Surrogate-model predictions

We ran ML-predicted r2SCAN+rVV10 on Ta5B6(010) [Cmmm] deposited on dinickel silicide (101) [Pnma] and found that its work of separation is 5.3 J m⁻².